crystal & space group & system & method & remark & (0/+) level relative to the valence band maximum [eV] \\
\hline
Cd3BeSe4 & P-43m, no. 215 & Eu incorporated on the Cd sublattice & ML-HSE06 & further charges may be stable & 0.47 \\
Sr4Nb2O9 & P6_3/m, no. 176 & Br incorporated on the O sublattice & ML-HSE06 & further charges may be stable & 3.96 \\
magnesium hafnate & C2/c, no. 15 & vacant Hf site & ML-r2SCAN with HSE06 band edges & further charges may be stable & 1.13 \\
Ca2AuSb & Fm-3m, no. 225 & W incorporated on the Sb sublattice & ML-HSE06 & further charges may be stable & 0.03 \\
Zn4V2O9 & P21 & Au on V's site & ML-r2SCAN with HSE06 band edges & further charges may be stable & 1.28 \\
calcium silicon nitride & Pna2_1, no. 33 & C incorporated on the N sublattice & ML-HSE06 & further charges may be stable & 0.82 \\
lead(II) oxide & P4/nmm, no. 129 & La incorporated on the Pb sublattice & ML-r2SCAN+rVV10 with HSE06 band edges & further charges may be stable & 1.87 \\
Cd2Si2As3N & C2 & N vacancy & ML-DD-RSH-CAM & further charges may be stable & 0.83 \\